Surrogate-model predictions

Calculations on Si-vacancy-assisted migration of Si-site Zn in 4H-carborundum (2+ charge state) with ML-predicted r²SCAN yield a migration barrier of 4.41 eV. Calculations on In diffusing interstitially in cuprite red copper oxide (1+ charge state) with ML-predicted r²SCAN yield a migration barrier of 0.4 eV. With surrogate r²SCAN, we obtain for Sc migration by the vacancy mechanism in ZnTe (F-43m) (zinc-blende, on Zn's site, paired with a vacancy of Zn, charge -1) a migration barrier of 1.35 eV. With ML-r²SCAN, we obtain for S diffusing interstitially in tetragonal zirconium(IV) oxide (2- charge state) a migration barrier of 1.26 eV. Calculations on Ge diffusing interstitially in zircon-type ZrSiO4 (neutral charge state) with ML-estimated HSE06 yield a migration barrier of 0.39 eV. With ML-predicted r²SCAN, we obtain for Mo diffusing interstitially in bixbyite scandium sesquioxide (6+ charge state) a migration barrier of 2.37 eV. With ML-predicted r²SCAN, we obtain for Fe migration by the interstitial mechanism in TiO2 (P42/mnm) (rutile, charge +3) a migration barrier of 1.05 eV.